Estimated by a model fitted to DFT

Compound  Space group  System  Functional  Remark  Result
beta-Si3N4  P63/m  Mg on Si's site next to Sn on Si's site  surrogate HSE06 hybrid DFT  shallow levels aren't counted  trap level Et − Ev (+1/0) 0.07 eV
monoclinic HfO2  -  vacancy–oxygen complex (V_Hf–O_i)  surrogate HSE06 hybrid DFT  shallow levels aren't counted  trap level Et − Ev (0/-2) 1.98 eV